Estimates, from a fitted model

the potassium aluminum boride K4Al4B19 has an ML-estimated band gap of 1.86 eV.
Ba0.42Ni4Sb8Sn4 has an ML-estimated θ_D of 263 kelvins.
Ni0.95IrFe0.05F6 has an ML-estimated electronic permittivity of 2.9.
Cu0.98Au0.98S has an ML-estimated point of fusion of 1239 K.
the yttrium scandium iron fluoride YScFeF9 has an ML-estimated rigidity modulus of 41 GPa.
CaO2 has an ML-estimated relative permittivity of 10.
the zirconium chromium vanadium telluride Zr5.95Cr0.68V0.17Te2.2 has an ML-estimated modulus of compression of 122 GPa.
Er2CuSn4O12 has an ML-estimated band gap of 3.05 eV.